Surrogate-model predictions

{"formula": "Ir2P(111) [Fm-3m]/GeTe(11-20) [R3m] interface", "xc": "surrogate r2SCAN+rVV10", "remark": "this method failed a lab check: work of separation", "work of interfacial separation [J/m^2]": 1.99}
{"formula": "Pt2Si(112) [I4/mmm]/KTbS2(10-14) [R-3m] interface", "xc": "surrogate r2SCAN+rVV10", "remark": "this method failed a lab check: work of separation", "work of interfacial separation [J/m^2]": 1.07}
{"formula": "Co2Al9(101) [P21/c]/MoGe2(001) [Pnma] interface", "xc": "surrogate r2SCAN+rVV10", "work of interfacial separation [J/m^2]": 3.62}
{"formula": "TmIn3(110) [Pm-3m]/KErTe2(10-14) [R-3m] interface", "xc": "surrogate r2SCAN+rVV10", "remark": "this method failed a lab check: work of separation", "work of interfacial separation [J/m^2]": 0.91}
{"formula": "VB2(10-12) [P6/mmm]/PrMg(100) [Pm-3m] interface", "xc": "surrogate r2SCAN+rVV10", "work of interfacial separation [J/m^2]": 3.41}
{"formula": "MgH2(110) [P42/mnm]/AlSb(110) [F-43m] interface", "xc": "surrogate r2SCAN+rVV10", "work of interfacial separation [J/m^2]": 0.89}
{"formula": "P63/mmc AlTi4N3(0001) on P63/mmc Ti3Al(20-21)", "xc": "surrogate r2SCAN+rVV10", "work of interfacial separation [J/m^2]": 4.56}
{"formula": "Zr(0001) [P63/mmc]/InVO4(010) [Cmcm] interface", "xc": "surrogate r2SCAN+rVV10", "remark": "this method failed a lab check: work of separation", "work of interfacial separation [J/m^2]": 4.13}
{"formula": "ZrSi2(021) [Cmcm]/PdCoO2(01-15) [R-3m] interface", "xc": "surrogate r2SCAN+rVV10", "work of interfacial separation [J/m^2]": 3.4}
{"formula": "I4/m Hf5Te4(110) on P-6m2 GaSe(0001)", "xc": "surrogate r2SCAN+rVV10", "remark": "this method failed a lab check: work of separation", "work of interfacial separation [J/m^2]": 0.38}
{"formula": "HfH2(101) [I4/mmm]/MgSiN2(010) [Pna21] interface", "xc": "surrogate r2SCAN+rVV10", "remark": "this method failed a lab check: work of separation", "work of interfacial separation [J/m^2]": 1.53}
{"formula": "Si2CN4(100) [Aea2]/GaAsO4(01-12) [P3121] interface", "xc": "surrogate r2SCAN+rVV10", "work of interfacial separation [J/m^2]": 2.41}
{"formula": "BaZnOS(010) [Cmcm]/CdS(100) [F-43m] interface", "xc": "surrogate r2SCAN+rVV10", "work of interfacial separation [J/m^2]": 0.91}
{"formula": "CuTe(001) [Pmmn]/YInO3(10-10) [P63cm] interface", "xc": "surrogate r2SCAN+rVV10", "remark": "this method failed a lab check: work of separation", "work of interfacial separation [J/m^2]": 0.37}
{"formula": "Pm-3m HoRh(110) on I-42d AgAlTe2(101)", "xc": "surrogate r2SCAN+rVV10", "remark": "this method failed a lab check: work of separation", "work of interfacial separation [J/m^2]": 1.64}
{"formula": "YRh2(100) [Fd-3m]/BaTiF6(10-10) [R-3m] interface", "xc": "surrogate r2SCAN+rVV10", "remark": "this method failed a lab check: work of separation", "work of interfacial separation [J/m^2]": 0.91}
{"formula": "P63/mmc Ti2InN(0001) on P63/mmc Sc2O2S(0001)", "xc": "surrogate r2SCAN+rVV10", "remark": "this method failed a lab check: work of separation", "work of interfacial separation [J/m^2]": 2.23}
{"formula": "CuInS2(110) [I-42d]/NdOCl(001) [P4/nmm] interface", "xc": "surrogate r2SCAN+rVV10", "work of interfacial separation [J/m^2]": 0.29}
{"formula": "AgInS2(110) [I-42d]/Sc2Te3(001) [Fddd] interface", "xc": "surrogate r2SCAN+rVV10", "work of interfacial separation [J/m^2]": 1.01}
{"formula": "Pt2Te3(0001) [R-3m]/CuI(110) [F-43m] interface", "xc": "surrogate r2SCAN+rVV10", "remark": "this method failed a lab check: work of separation", "work of interfacial separation [J/m^2]": 0.2}
{"formula": "GaSe(0001) [P63/mmc]/InGaSb2(001) [P-4m2] [zincblende (100)] interface", "xc": "surrogate r2SCAN+rVV10", "work of interfacial separation [J/m^2]": 0.21}
{"formula": "InBi(001) [P4/nmm]/Pt(100) [Fm-3m] interface", "xc": "surrogate r2SCAN+rVV10", "work of interfacial separation [J/m^2]": 3.04}
{"formula": "CoSn(10-10) [P6/mmm]/CoSi2(111) [Fm-3m] interface", "xc": "surrogate r2SCAN+rVV10", "work of interfacial separation [J/m^2]": 2.73}
{"formula": "CoSi(110) [P213]/NbRh3(110) [Pm-3m] interface", "xc": "surrogate r2SCAN+rVV10", "work of interfacial separation [J/m^2]": 4.52}